# Machine-learning estimates for known or invented materials (not simulated directly)

When Al3O(PO2) (space group I4cm) is calculated with ML-DFT (r2SCAN), the vibrational free energy (1000 K) is -152 meV/atom.
We ran ML-DFT (r2SCAN) on LaMnAsO6 (space group P312) and found that its vibrational free energy (1000 K) is -185 meV/atom.
We ran ML-DFT (r2SCAN) on LiCr2O5 (space group Cmcm) and found that its vibrational free energy (1000 K) is -182 meV/atom.
We ran ML-DFT (r2SCAN) on SrCa16Ti6ZnNi9 (space group Cmcm) and found that its vibrational free energy (1000 K) is -425 meV/atom.
When CoGe (space group Pnma) is calculated with ML-DFT (r2SCAN), the vibrational free energy (1000 K) is -327 meV/atom.
When AlZn4P3S13 (space group P-1) is calculated with ML-DFT (r2SCAN), the vibrational free energy (1000 K) is -310 meV/atom.
We ran ML-r2SCAN+U on Lu3Fe2B3O12 (space group Ia-3d) and found that its vibrational free energy (1000 K) is -154 meV/atom.
We ran ML-r2SCAN+rVV10 on Sr2PuO2F4 (space group C2/m) and found that its vibrational free energy (1000 K) is -309 meV/atom.
When NFe(OsO4)2 (space group C2/m) is calculated with ML-r2SCAN+U, the vibrational free energy (1000 K) is -199 meV/atom.
We ran ML-DFT (r2SCAN) on AuLuO2 (space group R-3m) and found that its vibrational free energy (1000 K) is -330 meV/atom.
When Be3VGaSiN6 (space group Cmcm) is calculated with ML-DFT (r2SCAN), the vibrational free energy (1000 K) is -83 meV/atom.
When Ce3Ti8Ag4O24 (space group Pnma) is calculated with ML-r2SCAN+U, the vibrational free energy (1000 K) is -242 meV/atom.
When Rb18Sr3Bi3Sb3P2 (space group P21) is calculated with ML-r2SCAN+rVV10, the vibrational free energy (1000 K) is -617 meV/atom.
We ran ML-DFT (r2SCAN) on LaY3GeSe3 (space group I4/mmm) and found that its vibrational free energy (1000 K) is -436 meV/atom.
When V2GaBO8 (space group Cc) is calculated with ML-r2SCAN+U, the vibrational free energy (1000 K) is -167 meV/atom.
When HfGe7As14SeS29 (space group Cm) is calculated with ML-r2SCAN+rVV10, the vibrational free energy (1000 K) is -381 meV/atom.
We ran ML-DFT (r2SCAN) on La3Sc3SbTe6As (space group R3c) and found that its vibrational free energy (1000 K) is -484 meV/atom.
We ran ML-r2SCAN+rVV10 on Ba6TeS5 (space group C2/m) and found that its vibrational free energy (1000 K) is -477 meV/atom.
We ran ML-r2SCAN+rVV10 on CsSmS2 (space group R-3m) and found that its vibrational free energy (1000 K) is -441 meV/atom.
We ran ML-r2SCAN+rVV10 on Sm4I9Cl3 (space group P2/c) and found that its vibrational free energy (1000 K) is -549 meV/atom.
When Sc5MgSb3 (space group P63/mcm) is calculated with ML-DFT (r2SCAN), the vibrational free energy (1000 K) is -399 meV/atom.
When BaCaTi4O9F2 (space group P-3m1) is calculated with ML-DFT (r2SCAN), the vibrational free energy (1000 K) is -216 meV/atom.
When La3RhO6 (space group R-3) is calculated with ML-DFT (r2SCAN), the vibrational free energy (1000 K) is -272 meV/atom.
We ran ML-DFT (r2SCAN) on Sc2Ge2O7 (space group Fd-3m) and found that its vibrational free energy (1000 K) is -169 meV/atom.
When CdRh (space group Pm-3m) is calculated with ML-DFT (r2SCAN), the vibrational free energy (1000 K) is -450 meV/atom.
When Cs2FeF5 (space group C2/m) is calculated with ML-r2SCAN+U, the vibrational free energy (1000 K) is -387 meV/atom.
When MnCo2NiSn2S8 (space group C2) is calculated with ML-DFT (r2SCAN), the vibrational free energy (1000 K) is -332 meV/atom.
We ran ML-DFT (r2SCAN) on W13O20 (space group I23) and found that its vibrational free energy (1000 K) is -219 meV/atom.
When SrB12H12 (space group P31c) is calculated with ML-DFT (r2SCAN), the vibrational free energy (1000 K) is 44 meV/atom.
We ran ML-DFT (r2SCAN) on PrCoNi3Sb6As2 (space group P4/m) and found that its vibrational free energy (1000 K) is -426 meV/atom.
We ran ML-r2SCAN+rVV10 on CsRb2As6F21 (space group P-3) and found that its vibrational free energy (1000 K) is -357 meV/atom.
We ran ML-DFT (r2SCAN) on SnAsF5 (space group Cc) and found that its vibrational free energy (1000 K) is -363 meV/atom.